Surrogate-model predictions

Calculations on Bi12SiO20 (100) with a KCl (100) overlayer with surrogate r2SCAN+rVV10 yield a work of separation of 0.37 J m-2. Calculations on SrMg2N2 (10-11) with a HfSi (001) overlayer with surrogate r2SCAN+rVV10 (remark: this method failed a lab check: work of separation) yield a work of separation of 1.84 J m-2.